Surrogate-model predictions

## I4/mcm Ta2B(001) on R-3 CaSnO3(01-12)
surrogate r2SCAN+rVV10 results
remark: this method failed a lab check: work of separation
work of separation: 2.8 J m⁻²

## Nb(110) deposited on O-ended PtCoO₂(0001)
surrogate r2SCAN+rVV10 results
remark: this method has passed no lab check, and failed one on pairs that react
work of separation: 5.03 J m⁻²

## SrTl(100)/Pd(100) interface
surrogate r2SCAN+rVV10 results
work of separation: 3.28 J m⁻²

## Li(110) deposited on Si-ended W₅Si₃(110)
surrogate r2SCAN+rVV10 results
remark: this method has passed no lab check, and failed one on pairs that react
work of separation: 2.14 J m⁻²

## Nb(110)/NaInSe₂(01-12) interface
surrogate r2SCAN+rVV10 results
remark: this method failed a lab check: work of separation
work of separation: 2.13 J m⁻²

## Pm-3n Nb3Ge(110) on Fm-3m InTe(110)
surrogate r2SCAN+rVV10 results
work of separation: 2.5 J m⁻²

## P6/mmm NdGa2(10-11) on Cmcm ScGe2(010)
surrogate r2SCAN+rVV10 results
work of separation: 2.31 J m⁻²

## Pm-3m YPt3(100) on Pm-3m Ca3SnO(110)
surrogate r2SCAN+rVV10 results
remark: this method failed a lab check: work of separation
work of separation: 2.35 J m⁻²

## W₅Si₃(110)/Tc(0001) interface
surrogate r2SCAN+rVV10 results
work of separation: 5.18 J m⁻²

## TiTc(100)/Hf₃Ge₂(110) interface
surrogate r2SCAN+rVV10 results
work of separation: 5.22 J m⁻²

## R-3m Ti8C5(01-12) on F-43m ZnTe(100)
surrogate r2SCAN+rVV10 results
remark: this method failed a lab check: work of separation
work of separation: 1.43 J m⁻²

## CdCN₂(01-12)/cubic ZrO₂(110) interface
surrogate r2SCAN+rVV10 results
work of separation: 1.69 J m⁻²